Estimated by a model fitted to DFT

| crystal | symmetry | system | functional | result |
|---|---|---|---|---|
| HfZrO4 | Pc | complex of Al in place of one Hf atom and Si on the O site, an ordered alloy | estimated HSE06 | binding energy for E_F pinned at mid-gap 3 eV |
| α-Al2O3 | - | Ge on Al's site next to interstitial C | surrogate HSE06 | binding energy for Ge_Al(+1) + C_i(+1) → Ge_Al–C_i(+2) -0.24 eV |
| zinc-blende GaAs | F-43m | molybdenum in place of one gallium atom paired with silicon in place of one arsenic atom | ML-estimated HSE06 | pair binding energy at total charge 0 0.57 eV |
| wurtzite GaN | P63mc | nearest-neighbour configuration of the B-on-Ga substitution and Ti occupying one Ga site | estimated HSE06 | binding energy of the pair in charge state 0 0.15 eV |